Surrogate-model predictions

According to estimated HSE06, Si_{F}-O_{F} in calcium fluoride [Fm-3m, cubic] (remark: shallow levels aren't counted) has a transition level below conduction band (+6/+5) of 8.75 eV. At the surrogate HSE06 level, Zr_{Hf}-O_{Hf} in baddeleyite-type hafnium oxide (remark: shallow levels aren't counted) shows a transition level below conduction band (-3/-4) of 1.22 eV.